compound	space group	system	method	remark	result
Tm2O3	Ia-3	(111) surface	ML-DFT (r2SCAN)	4f levels left out	ionization energy 5.77 eV
glassy nickel-copper-silicon (60 at.% Ni, 26 at.% Cu and 14 at.% Si)	-	-	ML-DFT (r2SCAN)	a learned potential made the glass	ρ 8.38 g/cm³